Estimated by a model fitted to DFT

According to surrogate hybrid DFT (HSE06), a V(O)-Cu(i) pair in α-Al2O3 has a binding energy for V(O)^{0} + Cu(i)^{+} → (V(O)–Cu(i))^{+} (positive = bound) of 1.93 eV.